ThCeC$_{4}$S$_{12}$ (space group P$\bar{1}$, triclinic) by ML-r2SCAN shifted to the HSE06 gap -> predicted absorption edge offset above E$_{g}$ 0.081 eV
Zn2PdO4 (space group P-31m), at 300 K by ML-r2SCAN+U -> thermal-conductivity-weighted median phonon group velocity 3.09 km/s
ZnBa$_{2}$O$_{3}$ (space group P$\bar{3}$1m, trigonal) by ML-r2SCAN -> predicted smallest valence-to-conduction band separation at the same k-point 3.00 eV
Cd$_{4}$ZnTe$_{5}$ (space group I$\bar{4}$, tetragonal) by ML-r2SCAN+rVV10 -> Θ$_{D}$ from the first moment of the phonon DOS 202 K